Neural-network predictions (not calculations)

WVO4 (P2/c) | ML-r2SCAN+U | T_MF: 218 K
Zr2NiGa3 (P2/m) | ML-r2SCAN | reflectance (λ = 450 nm): 47.0 %